Please note that all values here are machine-learned estimates of the indicated method's results, not actual calculations or measurements. Some random noise has been added.

For the work of separation after relaxation for the Ag(001)/Al-terminated Ti$_{2}$AlC(0001) interface after the addition of F at a dose of 5.2e14 cm^-2 (remark: this method has passed no lab check, and failed one on pairs that react), the ML-estimated r²SCAN+rVV10 value is 1.4 J m⁻².
ML-estimated r2SCAN meta-GGA predicts the relaxed interfacial work of separation for the K(110)/LaAlO$_{3}$(11$\bar{2}$0) interface with 6.6 C atoms per square nanometre (remark: not checked against measurements) to be 0.1 J m⁻².
For the relaxed separation work of a film of Al$_{3}$Sc(111) on TaSi$_{2}$(0001) with 1.0e15 F atoms per square centimetre at the interface (remark: not checked against measurements), ML-estimated r2SCAN meta-GGA yields 0.75 J m⁻².
With exchange and correlation described by ML-estimated r2SCAN meta-GGA, the separation energy per unit area (after relaxation, impurity kept on the side that minimizes the energy) for the interface between Al$_{3}$Sc(111) and C49-structured TiSi$_{2}$(111) containing H at 4.9 atoms per nm² (remark: not checked against measurements) is 1.3 J m⁻².
The predicted interfacial work of separation (both surfaces relaxed, impurity retained by the one that binds it more strongly) for B-terminated MoB$_{2}$(0001) covered first with 1.4 atoms/nm² of Mn and then with Na(110) (remark: this method has passed no lab check, and failed one on pairs that react), using ML-estimated r²SCAN+rVV10, is 2.1 J m⁻².
The ML-estimated r²SCAN+rVV10 prediction for the interfacial work of separation of ZrO2-terminated BaZrO$_{3}$(001) coated with Os(0001), with 0.65 ML of Cl at the boundary (remark: this method failed a lab check: a work of adhesion's change between two substrates) is about 0.7 J m⁻².
Note on the interface between W(110) and Ta$_{2}$C(01$\bar{1}$1) containing 1.0e15 Cl atoms per square centimetre (remark: not checked against measurements): relaxed work of adhesion with ML-estimated r2SCAN meta-GGA is 1.22 J m⁻².
Question: For the Nb(110)-on-LaOCl(001) interface carrying a sheet density of 1.3e15 C atoms per cm² (remark: not checked against measurements), what is the relaxed work of separation (cost per unit area of detaching the film, with the impurity on the more favourable face) in ML-estimated r2SCAN meta-GGA? Answer: 0.17 J m⁻².
When the Au(111)-on-TiSi(001) interface carrying C at 10.6 atoms per nm² (remark: not checked against measurements) is treated with ML-estimated r2SCAN meta-GGA, the work of separation (relaxed separated slabs minus the joined interface, per unit area, with the impurity on its preferred side) is 0.4 J m⁻².
In the ML-estimated r²SCAN+rVV10 description of Au(111) on WO$_{3}$(001) with 5.5 atoms of Al per square nanometre trapped beneath the film (remark: this method failed a lab check: a work of adhesion's change between two substrates), the impurity-modified work of separation is 1.4 J m⁻².
The ML-estimated r2SCAN meta-GGA result for the film-substrate work of separation (including relaxation, with the impurity remaining on the surface where it is more stable) of a layer of Os(0001) on a substrate of rutile-structured GeO$_{2}$(110) with S at 1/2 monolayer coverage sandwiched between them (remark: not checked against measurements) is 0.1 J m⁻².
According to ML-estimated r2SCAN meta-GGA, the relaxed separation energy per unit area for the Sn(100)-on-HfN(001) interface carrying 0.58 ML of Si (remark: not checked against measurements) equals 0.5 J m⁻².
For Al$_{3}$Sc(111) in contact with Ta$_{2}$C(0001) across an interface containing a sheet density of 3.7e14 F atoms per cm² (remark: not checked against measurements), the ML-estimated r2SCAN meta-GGA interfacial work of separation (both surfaces relaxed, impurity retained by the one that binds it more strongly) is about 2.1 J m⁻².
Applied to the Au(111)/TiN(001) junction incorporating Mn at a dose of 1.3e15 cm^-2 (remark: this method has passed no lab check, and failed one on pairs that react), ML-estimated r²SCAN+rVV10 gives the film-substrate work of separation (including relaxation, with the impurity remaining on the surface where it is more stable) as 3.7 J m⁻².
The ML-estimated r²SCAN+rVV10 functional places the separation energy per unit area (after relaxation, impurity kept on the side that minimizes the energy) for the Ir(111)/OsB$_{2}$(210) boundary decorated with F at 0.58 monolayer coverage (remark: this method has passed no lab check, and failed one on pairs that react) at 0.88 J m⁻².
For a system consisting of an interface holding H at an areal density of 6.0 nm^-2 between Rh(111) and Sr$_{2}$TiO$_{4}$(001) (remark: this method failed a lab check: a work of adhesion's change between two substrates), the ML-estimated r²SCAN+rVV10 relaxed work of separation (cost per unit area of detaching the film, with the impurity on the more favourable face) is 1.12 J m⁻².
If ML-estimated r²SCAN+rVV10 is used for a film of W(110) on C-terminated W$_{2}$C(110) with S at 7.5 atoms per nm² at the interface (remark: this method has passed no lab check, and failed one on pairs that react), the resulting work of separation (relaxed, with the impurity staying on whichever surface gives the lower energy) is about 0.9 J m⁻².
The table lists the ML-estimated r2SCAN meta-GGA relaxed separation work (lower of the values for leaving the impurity on the film or on the substrate) for a layer of Cu(111) on a substrate of LiTaO$_{3}$(10$\bar{1}$0) with 6.4 H atoms per square nanometre sandwiched between them (remark: not checked against measurements) as about 0.3 J m⁻².
